At the ML-r2SCAN+U shifted to the HSE06 gap level, Li2Sn3FeO8 [R-3] shows a refractive index at long wavelengths of 1.88.
At the ML-r2SCAN+rVV10 shifted to the HSE06 gap level, C16H20MnBr6O8 [P-1] shows a refractive index at long wavelengths of 1.72.
At the ML-r2SCAN shifted to the HSE06 gap+SOC level, PtNaKTe2 [Cmc21] shows a refractive index at long wavelengths of 2.81.
At the ML-r2SCAN+rVV10 shifted to the HSE06 gap level, La2BrI5 [Pm] shows a refractive index at long wavelengths of 2.19.